Within ML-r2SCAN, MgZnNi4Sn2Bi2 (R3m) is found to have an absorptance averaged over the solar spectrum in the opaque limit of 40.4 %.
Au1 Cr5 Mn3 Mo11 Sr2 (P6_3/mmc) was studied in ML-r2SCAN, where its absorptance averaged over the solar spectrum in the opaque limit equals 38.8 %.
Within ML-r2SCAN, Ag2 In3 Rh2 (C2/m) is found to have an absorptance averaged over the solar spectrum in the opaque limit of 40.4 %.
Within ML-r2SCAN, Fe8 Ga5 Zn1 (I-4) is found to have an absorptance averaged over the solar spectrum in the opaque limit of 39.9 %.